Learned estimates of DFT results (not first-principles results):

crystal & space group & system & theory & energy cost of swapping two nearby atoms [eV] \\
\hline
Ba2(OH)2ICl & P3m1 & H and Cl on each other's sites, charge: 0 & ML-r²SCAN & 2.75 \\
hexagonal VSi$_2$ & No. 180 & Si–V exchange defect, charge: 0 & ML-r²SCAN & 4.31 \\
BeP & Pbca & P and Be on each other's sites, charge: 0 & ML-r²SCAN & 3.44 \\
YAuGeS3 & Cmcm & Ge and Au on each other's sites, charge: 0 & ML-r²SCAN & 1.01 \\
monoclinic PIr & No. 12 & pair of Ir_P and P_Ir antisite defects, charge: 0 & ML-r²SCAN & 2.96 \\
monoclinic La$_2$CuZrS$_6$ & No. 14 & pair of Cu_Zr and Zr_Cu antisite defects, charge: 0 & ML-r²SCAN & 0.87 \\
NiPtAl2 & P21/m & Ni and Pt on each other's sites, charge: 0 & ML-r²SCAN & 0.11 \\
rhombohedral Al$_3$La$_4$ & No. 148 & pair of La_Al and Al_La antisite defects, charge: 0 & ML-r²SCAN & 1.47 \\